ML-r2SCAN+rVV10 predicts that Cs₂BaH₄(101) in P4₂/mnm (from the bulk band edges) has an E_vac − E_VBM of 3.6 eV.
ML-DFT-HSE06 predicts that Cd₄BeO₅(112) in I4₁/amd (from the bulk band edges) has an E_vac − E_VBM of 5.9 eV.
ML-DFT-HSE06 gives LaYTc₂O₁₀(116) in P-4m2 (from the bulk band edges) an E_vac − E_VBM of 8.6 eV.
ML-DFT-HSE06 gives In₂TaSbO₈(010) in Cmmm (from the bulk band edges) an E_vac − E_VBM of 8.5 eV.
ML-DFT-HSE06 gives the (101) surface of BaCa2O3 in Cmmm (from the bulk band edges) an E_vac − E_VBM of 4.1 eV.
ML-DFT-HSE06 gives the (10-1) surface of LuTaO4 in P2/c (from the bulk band edges) an E_vac − E_VBM of 8.4 eV.
ML-DFT-r2SCAN gives nickel formate dihydrate(20-1) in P2₁/c (from the bulk band edges) an E_vac − E_VBM of 6.6 eV.
ML-DFT-r2SCAN predicts that the (010) surface of PrPaO4 in Pbcm (from the bulk band edges) (remark: 4f levels left out) has an E_vac − E_VBM of 5.6 eV.
ML-DFT-HSE06 predicts that TiSi₂N₄(001) in Pmmm (from the bulk band edges) has an E_vac − E_VBM of 6.6 eV.
ML-DFT-HSE06 gives BiLuTeO₆(0001) in P312 (from the bulk band edges) an E_vac − E_VBM of 5.8 eV.
ML-DFT-r2SCAN predicts that Ca₃CuIrO₆(010) in C2/c (from the bulk band edges) has an E_vac − E_VBM of 3.0 eV.
ML-DFT-HSE06 gives MnGaO₃(010) in P-1 (from the bulk band edges) an E_vac − E_VBM of 7.0 eV.